Values estimated by a neural network for known or invented materials

| Formula | Space group | Theory | mh* [m_e] |
|---|---|---|---|
| cubic cesium magnesium iodide Cs4MgI6 | #229 | ML-r2SCAN+rVV10 | 2.26 |
| triclinic C16H6F10O2 | #2 | ML-r2SCAN+rVV10 | 7.1 |